Learned estimates of DFT results for possibly hypothetical materials.

[ML-r2SCAN+rVV10] K3Al3ZnCd7Te14 (R-3) (remark: without LO-TO splitting): highest Γ-point phonon frequency = 345 cm⁻¹
[ML-r2SCAN] Al11Zr5 (P4mm): unscreened plasma frequency = 3.36 eV
[ML-r2SCAN] ordered AuGa1.5Al0.5 (P4/mmm): unscreened plasma frequency = 7.75 eV
[ML-r2SCAN] Ta4Ga6Co9Au2 (R-3m): unscreened plasma frequency = 2.28 eV
[ML-HSE06] W3SnMg3Th2O18 (Pbam): predicted band gap E_g = 4.29 eV
[ML-r2SCAN] PtPdBa2P2 (P-6m2): B_0 = 80 GPa
[an ML model of the study of a defect (r2SCAN+rVV10, against HSE06's band edges)] ordered CuGa0.5Al0.5S2 (I-4), aluminum self-interstitial (remark: further charges may be stable): defect formation energy at mid-gap under the most favorable growth conditions = 4.39 eV
[ML-r2SCAN] SnInPdBa (P-62m): predicted band gap E_g = 0.00 eV
[ML-HSE06] (021) InMgCsS3 surface (Cmcm), from the bulk band edges: ionization energy = 5.68 eV
[ML-r2SCAN+rVV10] LaY2P3 (P63/mmc): predicted band gap E_g = 0.00 eV
[ML-r2SCAN] ZnGeAsP (Cc): average LTC at 300 K excluding isotope scattering, from r2SCAN Boltzmann transport calculations = 24.2 W m⁻¹ K⁻¹
[ML-r2SCAN+rVV10] monoclinic HfZrO4(001) [ferroelectric hafnia (100)]/Pt3Si(110) (remark: this method failed a lab check): separation work = 1.71 J m⁻²
[ML-r2SCAN] ordered Ba0.8Sr1.2SbF (P2_1): electron band mass = 0.59 m_e
[ML-r2SCAN] (100) Mo5V3 surface (Im-3m): E_surf = 3.33 J m⁻²
[ML-r2SCAN+rVV10 with HSE06 band edges] P-421m AgYTe2(100) on P4/nmm BiOI(001): valence band offset of AgYTe2 with respect to BiOI = 0.97 eV
[ML-r2SCAN+rVV10 with HSE06 band edges] single-layer phosphorene/Bi(01-12) (remark: this method failed a lab check): n-type barrier height = 0.48 eV
[ML-r2SCAN] Al2Cu3NiLa2 (P3m1): B_0 = 80 GPa
[ML-r2SCAN+rVV10] ordered Ba1.5Sr1.5ZnSe4 (P2_1): predicted band gap E_g = 2.37 eV
[ML-r2SCAN+rVV10] AgCuB2Se4 (P2221), (510) surface: ionization energy = 5.34 eV
[ML-r2SCAN] ZnSiAsP (Cc): ε_elec from r2SCAN = 10.1
[ML-r2SCAN] Rb2KLaF6 (P21/c): electron band mass = 0.57 m_e
[ML-r2SCAN+rVV10 with HSE06 band edges] rhombohedral Al2O3(01-12) covered by LiZn(111) (remark: this method failed a lab check): n-type barrier height = 3.30 eV
[ML-r2SCAN] Sr2Hf3O8 (C2/m): electron band mass = 0.95 m_e
[ML-PBEsol] Cr10N9 (R3m), (10-14) surface: E_surf = 2.51 J m⁻²
[ML-r2SCAN+rVV10] Ba2H4C3S12 (P-1), (01-1) surface: ionization energy = 5.59 eV
[ML-r2SCAN+rVV10] Tl(0001) on a corundum-type Ga2O3(01−12) substrate (remark: this method failed a lab check): ideal work of separation (W_sep) = 0.76 J m⁻²
[ML-r2SCAN+rVV10] Ti2NbHg3Te3 (C2/m): E_f = -0.41 eV atom⁻¹
[ML-r2SCAN] (201) NdHO surface (P4/nmm), from the bulk band edges (remark: 4f levels left out): ionization energy = 4.97 eV
[ML-r2SCAN with HSE06 band edges] SrSb2O6 (P2_1/c), strontium vacancy, optimal growth conditions for forming the defect (remark: further charges may be stable): defect formation energy with E_F halfway between the VBM and CBM = 4.06 eV
[ML-r2SCAN] SiS2 (R-3), (11-20) surface: ionization energy = 6.54 eV
[ML-HSE06 + SOC] CdS1−xTex (x = 0.25)/AlP heterostructure, strained to InP (110) (remark: this method failed a lab check): valence band offset of CdS0.75Te0.25 with respect to AlP = -0.09 eV
[ML-r2SCAN] Li4IrN2 (P63/mmc), (10-11) surface: work function = 2.37 eV